# Predictions of a model fitted to DFT for materials that may not exist

[ML-r2SCAN+rVV10] Na2Te3Pb5S4 (space group P-62m): mh = 0.47 m_e
[ML-r²SCAN] Y2Na2B2TeO10 (space group P21/c): mh = 14.6 m_e
[ML-r2SCAN+U] CrCoTeO6 (space group P-1): mh = 4.6 m_e
[ML-r2SCAN+rVV10] CsRbZn2As2 (space group Cm): mh = 0.42 m_e
[ML-r²SCAN] Ba2Te3 (space group I41md): mh = 0.69 m_e
[ML-r2SCAN+rVV10] Ag4SrBaSe2O2 (space group P-3m1): mh = 0.77 m_e
[ML-r2SCAN+rVV10] Ba2ZnTe3S3O5 (space group P21): mh = 1.97 m_e
[ML-r2SCAN+rVV10] Cs2RbCuCl4 (space group Fddd): mh = 12.1 m_e
[ML-r²SCAN] W2ZnLi2O8 (space group P-1): mh = 2.80 m_e
[ML-HSE06 with spin-orbit coupling where it matters, averaged at 300 K, over all directions] Ag2SiTe2Se (space group Cmc21): avg. mh* at the HSE06 level = 0.67 m_e
[ML-r2SCAN+rVV10] ZrHgI6 (space group C2/c): mh = 1.57 m_e
[ML-r²SCAN] ScTaO4 (space group I41md): mh = 2.09 m_e
[ML-r2SCAN+rVV10] C10H17Cl5ORuS2 (space group P-1): mh = 22.2 m_e
[ML-r²SCAN] Na6Cs4Te3P4I2Br6 (space group P21/m): mh = 2.15 m_e
[ML-r2SCAN+rVV10] Tl9Ce3La2Ac4Se18 (space group P21): mh = 13.4 m_e
[ML-r2SCAN+rVV10] CsRbH2Br4 (space group I422): mh = 2.44 m_e
[ML-r²SCAN] Mo2LaSbO9 (space group C2/c): mh = 12.9 m_e
[ML-r2SCAN+U] TiCoF6 (space group R-3): mh = 28.5 m_e
[ML-r²SCAN] AgBe2LiK4O5 (space group I-4): mh = 8.2 m_e
[ML-r2SCAN+U] Sr3In2Sn3O14 (space group C2/m): mh = 5.2 m_e
[ML-r2SCAN+U] Cr2SiO5 (space group Cm): mh = 5.8 m_e
[ML-r2SCAN+rVV10] C5H5AlBr3N (space group P21): mh = 6.2 m_e
[ML-r2SCAN+rVV10] Sn5Ca2Sr3S10 (space group P21/c): mh = 0.38 m_e
[ML-r2SCAN+rVV10] Y2Ac4Ge3Cl6 (space group Cc): mh = 1.18 m_e